Surrogate-model predictions

We ran ML-HSE06 on the Si_Ga substitutional defect and the N interstitial side by side in ZB GaAs (remark: shallow levels aren't counted) and found that its +1/0 level relative to the VBM is 0.14 eV.